Output of a DFT surrogate (not simulated directly).

When the (1 0 2) facet of CuTiSiN in P4/nmm is calculated with ML-GGA-PBEsol, the surface formation energy is 1.5 J/m2. We ran ML-r2SCAN+rVV10 on SrSb2O6(10-11) (P-31m) covered by Li2Te(111) (Fm-3m) (remark: this method failed a lab check) and found that its W_sep is 0.9 J/m2.